# ML estimates for materials that may not exist (not calculations)

[ML-r²SCAN] Li4V5O10 (P-1), (001) surface: surface energy = 0.87 J m-2